Estimates, from a fitted model

Columns: ML-estimated lattice parameter a [Å]; ML-estimated Debye temperature [K]
Dy2RuSn4Ge2 (I4/mmm), 6.200 235
Cu0.5397Ag0.0953Ga0.61Ge0.38S2 (I-42d), 5.573 317
YGePd (P6_3mc, No. 186), 6.029 305
CuC2Se2(OF)6 (R-3, No. 148), 8.18 246
BaEr2PtS5 (P4/mbm), 8.31 253
EuFe2As1.54P0.46 (I4/mmm, No. 139), 3.950 260
GdAl4Si2Ni (R-3m), 4.063 447
Pr(Sn3Ru)4 (Im-3, No. 204), 9.29 256